Estimates, from a fitted model

For each compound: ML-estimated thermal conductivity k [W/(m K)]; ML-estimated formation enthalpy [eV/atom]; ML-estimated Debye temperature [kelvin]; ML-estimated highest phonon frequency [cm-1]; ML-estimated melting temperature [K]
Cd0.4Sr0.6F2 is 2.19 -3.49 338 370 1400
InS9SbTb4 is 0.73 -1.71 272 370 1500
AlKS2 is 2.34 -1.56 262 500 1300
Na2ZrTeO6 is 3.73 -2.32 577 830 1800
NaGdPd2O6 is 4.20 -1.59 408 650 1500
Ca4In2Te2S5 [P4/mbm] is 1.05 -1.62 246 350 1400
AgLuTe2 is 0.95 -0.95 171 150 1400
AlIn2SbP2 is 4.55 -0.36 295 390 1100
Al3SnLi3Te8 is 1.33 -0.70 184 410 980
YPPd is 3.08 -1.37 323 280 1900
Si3N3.63Br0.08O0.22 is 26.9 -1.35 891 1100 2200
F8K2LuY is 2.74 -4.02 328 450 1300
CsLuSe2 is 1.71 -1.93 198 180 1700
CsPrTe2 is 1.22 -1.63 160 140 1500
cubic Sm2Hf2O7 [Fd-3m, cubic] is 1.94 -3.84 458 770 2600
HfAsNi is 7.2 -0.88 309 270 1900
Tm3LuAg4Ge4 is 1.63 -0.66 297 220 1700
rhombohedral LaV6S8 [R-3, rhombohedral] is 2.61 -1.31 406 390 1900
Sc5Se6 is 15.0 -1.94 338 260 2000
SrMg(CO3)2 is 3.14 -2.43 492 1500 1300
DyGaSb is 13.3 -0.83 243 200 1400
K3VZn6O10 is 1.76 -1.97 360 800 1400
cubic Mn0.92AlFe2Cu0.08 [Fm-3m, cubic] is 9.1 -0.15 469 350 1600
SnBi3Ru4 [Imm2] is 6.9 0.08 213 230 1300